ML-r²SCAN gives Ga₃N₅W₂ [Imm2] a bulk over shear modulus of 1.78.
ML-r2SCAN+rVV10 and r2SCAN predicts that BaMgOTe [P63mc] has a hole Frohlich coupling of 2.24.
ML-r2SCAN shifted to the HSE06 gap predicts that NaLaO2 [I41/amd] has an efficiency of an ideal solar cell 0.5 μm thick by direct absorption of 0.0 %.
ML-r²SCAN gives Ga₄In₃Pb₈RhSc₂ [P2₁/c] an estimated band gap with spin-orbit coupling of 0.00 eV.
ML-r2SCAN shifted to the HSE06 gap predicts that Na₂S₇Ti₂ [C2/c] has an estimated onset above band gap of 0.096 eV.
ML-r²SCAN gives MgSc2Ti3N6 [C2/m] a reflectance (650 nm) of 14.1 %.
ML-r²SCAN predicts that Mo₃O₇Te [I4/m] has a mean interband ε2 from 800 to 2500 nm of 10.3.
ML-r²SCAN gives C₄RbSe₈Ta₈ [R3m] a resistivity times mean free path along best axis of 20.2 ×10⁻¹⁶ Ω m².
ML-r²SCAN gives the CEr₃In(310) surface [Pm3̄m] a tensile surface stress averaged over directions of 0.78 N/m.
ML-r²SCAN gives W2Ni7 [C2/m] (remark: probably metallic, and in good metals electrons carry most of the heat) a minimum lattice thermal conductivity of 1.26 W/(m K).
ML-r2SCAN + spin-orbit coupling predicts that Al₄HfO₁₂SiSr₂ [P2₁2₁2] has a valence spin splitting of 0.40 meV.
ML-r²SCAN predicts that SrIrTeS6 [P-31c] has a bulk over shear modulus of 2.45.